Within ML-r²SCAN+rVV10, tetragonal Mo2N (001)/rhombohedral RbErO2 (10-14) (remark: this method failed a lab check) is found to have an ideal work of separation (W_sep) of 1.13 J/m².
Within ML-r²SCAN+rVV10, W (110) [Im-3m]/cubic CdTe (100) (remark: this method failed a lab check) is found to have an ideal work of separation (W_sep) of 2.15 J/m².
Within ML-r²SCAN+rVV10, tetragonal TaNi2 (112)/rhombohedral Ba3P2O8 (0001), coincidence cell 2 (remark: this method failed a lab check) is found to have an ideal work of separation (W_sep) of 1.12 J/m².
Within ML-r²SCAN+rVV10, tetragonal GeO2 (110)/cubic SnF3 (100) (remark: this method failed a lab check) is found to have an ideal work of separation (W_sep) of 0.87 J/m².
monoclinic MgWO4 (010)/trigonal SiO2 (01-11) was studied in ML-r²SCAN+rVV10 (remark: this method failed a lab check), where its ideal work of separation (W_sep) equals 1.47 J/m².
tetragonal BaMoO4 (001)/cubic TiTc (100), coincidence cell 4 was studied in ML-r²SCAN+rVV10 (remark: this method failed a lab check), where its ideal work of separation (W_sep) equals 2.20 J/m².
Fm-3m TiN(100) on P63/mmc La(0001) was studied in ML-r²SCAN+rVV10 (remark: this method failed a lab check), where its ideal work of separation (W_sep) equals 1.87 J/m².
cubic Li2O (111)/cubic BaSnO3 (100) was studied in ML-r²SCAN+rVV10 (remark: this method failed a lab check), where its ideal work of separation (W_sep) equals 1.61 J/m².
Within ML-r²SCAN+rVV10, monoclinic MoO2 (010)/trigonal SrZn2P2 (0001) (remark: this method failed a lab check) is found to have an ideal work of separation (W_sep) of 0.59 J/m².
Within ML-r²SCAN+rVV10, cubic Nb (110)/rhombohedral Ba3Nb2O8 (0001) (remark: this method failed a lab check) is found to have an ideal work of separation (W_sep) of 0.85 J/m².
Within ML-r²SCAN+rVV10, cubic LiI (100)/tetragonal CuInS2 (110) (remark: this method failed a lab check) is found to have an ideal work of separation (W_sep) of 0.41 J/m².
Within ML-r²SCAN+rVV10, orthorhombic Ba2ZnBi2 (010)/cubic GaP (110) (remark: this method failed a lab check) is found to have an ideal work of separation (W_sep) of 0.61 J/m².
cubic Cu2O (110)/cubic Al (100) was studied in ML-r²SCAN+rVV10 (remark: this method failed a lab check), where its ideal work of separation (W_sep) equals 2.57 J/m².
Within ML-r²SCAN+rVV10, cubic ZnSe (110)/tetragonal PdSe (001) (remark: this method failed a lab check) is found to have an ideal work of separation (W_sep) of 0.59 J/m².
trigonal Ta2C (0001)/cubic Si (110) was studied in ML-r²SCAN+rVV10 (remark: this method failed a lab check), where its ideal work of separation (W_sep) equals 4.23 J/m².
cubic Th3P4 (110)/cubic Si (110), coincidence cell 3 was studied in ML-r²SCAN+rVV10 (remark: this method failed a lab check), where its ideal work of separation (W_sep) equals 2.05 J/m².
Within ML-r²SCAN+rVV10, cubic LaN (100)/cubic TiN (100) (remark: this method failed a lab check) is found to have an ideal work of separation (W_sep) of 1.24 J/m².
orthorhombic Ba3GeO (010)/tetragonal Ti5Si4 (001) was studied in ML-r²SCAN+rVV10 (remark: this method failed a lab check), where its ideal work of separation (W_sep) equals 1.87 J/m².
Within ML-r²SCAN+rVV10, hexagonal Er (0001)/orthorhombic BaTiO3 (010) (remark: this method failed a lab check) is found to have an ideal work of separation (W_sep) of 2.51 J/m².
cubic Cu (111)/tetragonal NaMgAs (001), coincidence cell 2 was studied in ML-r²SCAN+rVV10 (remark: this method failed a lab check), where its ideal work of separation (W_sep) equals 0.76 J/m².
monoclinic CuAl (10-1)/orthorhombic La3TaO7 (110) was studied in ML-r²SCAN+rVV10 (remark: this method failed a lab check), where its ideal work of separation (W_sep) equals 1.52 J/m².
cubic Na (110)/hexagonal Ru (0001), coincidence cell 3 was studied in ML-r²SCAN+rVV10 (remark: this method failed a lab check), where its ideal work of separation (W_sep) equals 1.60 J/m².
Pnma SrHfO3(001) on Pa-3 SrN2O6(110) was studied in ML-r²SCAN+rVV10 (remark: this method failed a lab check), where its ideal work of separation (W_sep) equals 0.94 J/m².
Within ML-r²SCAN+rVV10, orthorhombic BiTaO4 (010)/tetragonal Ga2Te5 (100) (remark: this method failed a lab check) is found to have an ideal work of separation (W_sep) of 0.22 J/m².